# Estimates from a network trained on simulations for materials that may not exist (not calculations)

| formula | symmetry | case | functional | remark | result |
|---|---|---|---|---|---|
| amorphous germanium-phosphorus-selenium (12 at.% Ge, 63 at.% P and 25 at.% Se) | - | - | ML-r2SCAN with HSE06's shift | a learned potential made the glass; this method failed a lab check | estimated Tauc gap 1.43 eV |
| VAuZn | P63/mmc | - | ML-r2SCAN | - | estimated band gap 0.00 eV |
| Nb2FeOsSb2 | R3m | - | ML-HSE06 | - | estimated band gap 1.16 eV |
| Ba8Rh3Se | R-3m | - | ML-HSE06 | - | estimated band gap 0.00 eV |
| cubic tantalum nitride (100)/monoclinic tantalum pentoxide (100) Schottky contact, coincidence cell 2 | - | - | ML-r2SCAN+rVV10 with HSE06 band edges | this method failed a lab check | electron barrier 0.43 eV |
| Sc2P(100) surface | P42/mnm | - | ML-r2SCAN | - | work function 3.37 eV |
| Mo6Co5In2 | C2/m | - | ML-r2SCAN | - | shear modulus 78 GPa |
| a-Si25.8Al11.1O53N10.1 | - | - | ML-r2SCAN with HSE06's shift | a learned potential made the glass; this method failed a lab check | estimated Tauc gap 5.97 eV |
| K2Hg3Ge2Se8 | Aea2 | - | ML-r2SCAN+rVV10 | - | bulk modulus 24.2 GPa |
| Rb2NaAlF6 | Fm-3m | temp. 300 K | ML-r2SCAN | - | isotopically pure lattice thermal conductivity 2.76 W/(m K) |
| Si1−xGex (x = 0.90625)/GaAs1−xSbx (x = 0.625) heterojunction, pseudomorphic on InP(001) | - | - | ML-HSE06 + SOC | this method failed a lab check | hole barrier from the first layer into the second 0.14 eV |
| WMoSe4 | P-6m2 | molybdenum–tungsten anti-site defect pair, charge: 0 | ML-r2SCAN+rVV10 | - | energy to exchange two nearby atoms -0.04 eV |
| CaLaP10 | Pmmm | - | ML-r2SCAN | - | energy of formation -0.51 eV per atom |
| L21 Co2FeAl(110) covered by trigonal magnesium iodide (0001) | - | - | ML-r2SCAN+rVV10 | this method failed a lab check | work of separation 0.42 J/m² |
| cubic SrN2O6(111) on top of chalcopyrite silver aluminum telluride (110) | - | - | ML-r2SCAN+rVV10 with HSE06 band edges | - | valence offset (film less substrate) -4.62 eV |
| amorphous gallium-germanium-selenium-sulfur (8 at.% Ga, 8 at.% Ge, 71 at.% Se and 13 at.% S) | - | - | ML-r2SCAN+D3 | a learned potential made the glass | formation energy -0.10 eV/atom |
| Ba3Zr deposited on a-HfO2 | - | - | ML-r2SCAN | a learned potential made the glass | unrelaxed work of separation 2.60 J/m² |
| β-Ga2O3(001) with a ScRu overlayer | - | - | ML-r2SCAN with HSE06 band edges | this method failed a lab check | electron barrier -0.15 eV |
| Co3Ta on amorphous HfO2 with 4.5 O/nm² between them | - | - | ML-r2SCAN | a learned potential made the glass | unrelaxed work of separation 3.27 J/m² |
| In2Al3As3S3(010) surface | Pmm2 | - | ML-r2SCAN+rVV10 | - | ionization potential 6.11 eV |
| La2PdSiO6 | P2/m | (001) surface | ML-r2SCAN | - | ionization potential 5.34 eV |
| cubic LuRh2(110)/orthorhombic gadolinium aluminate (001) Schottky contact | - | - | ML-r2SCAN+rVV10 with HSE06 band edges | this method failed a lab check; 4f levels left out | electron barrier 3.19 eV |
| Mo3Ge2(001) surface | P-1 | - | ML-r2SCAN | - | adsorption energy of CH3 by r2SCAN 0.27 eV |
| monolayer BiOI on Pd(111) | - | - | ML-r2SCAN+rVV10 | - | unrelaxed work of separation 0.88 J/m² |
| BaHfxGe1−xO3 (x = 0.5)/SrxPb1−xSnO3 (x = 0.5) heterojunction, pseudomorphic on BiSc0.75In0.25O3(001) | - | - | an ML model of a dielectric-dependent hybrid + SOC | this method failed a lab check | electron barrier from the first layer into the second -2.37 eV |
| SrGa2Si2O8 feldspar | - | lithium at the strontium position | ML-r2SCAN with HSE06 band edges | further charges may be stable | transition level above valence band (0/-1) 1.78 eV |
| Nb3Ta2Y3 | Immm | - | ML-r2SCAN | - | bulk modulus 90 GPa |
| a-B23.5Si13.8O62.8 | - | - | ML-r2SCAN | a learned potential made the glass | static dielectric constant 3.64 |
| Th2N2Te | I4/mmm | - | ML-r2SCAN+rVV10 | - | estimated band gap 2.01 eV |
| B2AsP | P3m1 | interstitial Se | an ML model of the study of a defect (r2SCAN, against HSE06's band edges) | further charges may be stable | defect's formation energy in mid-gap, under the growth that favours it 6.96 eV |
| Ba6N2Se3 | R-3c | - | ML-r2SCAN+rVV10 | without LO-TO splitting | top optical phonon 394 cm⁻¹ |
| a-B21.4P7.5Te6.8O64.3 | - | - | ML-r2SCAN with HSE06's shift | a learned potential made the glass; this method failed a lab check | estimated Tauc gap 4.37 eV |